A fitted model's guesses

When Al7 Ga8 Hg7 K1 S30 [P2$_1$2$_1$2$_1$] is calculated with ML-DFT (r2SCAN), the electron effective mass is 0.30 mₑ.